Values estimated by a neural network for possibly hypothetical materials (not simulated directly).

When rhombohedral PaB2C in R-3m is calculated with ML-r²SCAN, the average sound velocity is 4.4 km s⁻¹.
When monoclinic Ba2Co5Ge4 in C2/m is calculated with ML-r²SCAN, the average sound velocity is 2.5 km s⁻¹.
When Zr5MnRh6 in Immm is calculated with ML-r²SCAN, the average sound velocity is 2.6 km s⁻¹.
We ran ML-r²SCAN on orthorhombic Co7PtN2 in Ama2 and found that its average sound velocity is 3.4 km s⁻¹.
We ran ML-r²SCAN+rVV10 on Ca2Bi12Se21 in R-3 and found that its average sound velocity is 1.6 km s⁻¹.
We ran ML-r²SCAN on rhombohedral Nb4Pd3As in R-3m and found that its average sound velocity is 2.6 km s⁻¹.
When trigonal SnPt4Te7 in P-3m1 is calculated with ML-r²SCAN+rVV10, the average sound velocity is 1.9 km s⁻¹.
We ran ML-r²SCAN on SrTa9In3Pt5 in R3 and found that its average sound velocity is 2.3 km s⁻¹.
When HfFeRh4In2 in P4/mmm is calculated with ML-r²SCAN, the average sound velocity is 2.9 km s⁻¹.
When monoclinic Ca2HgSe3 in Cc is calculated with ML-r²SCAN+rVV10, the average sound velocity is 1.4 km s⁻¹.
We ran ML-r²SCAN on orthorhombic Ba2MgZn2 in Immm and found that its average sound velocity is 1.6 km s⁻¹.
When triclinic C10H14Cl2CoP2O2 in P-1 is calculated with ML-r²SCAN+rVV10, the average sound velocity is 2.0 km s⁻¹.
When orthorhombic La2PdAuCu4 in Amm2 is calculated with ML-r²SCAN, the average sound velocity is 1.8 km s⁻¹.
When monoclinic FeInAl4Se8 in C2 is calculated with ML-r²SCAN, the average sound velocity is 2.2 km s⁻¹.
We ran ML-r²SCAN on monoclinic Cu2Zr3C4 in C2/m and found that its average sound velocity is 4.5 km s⁻¹.
We ran ML-r²SCAN on cubic Y4C3N in Pm-3m and found that its average sound velocity is 4.6 km s⁻¹.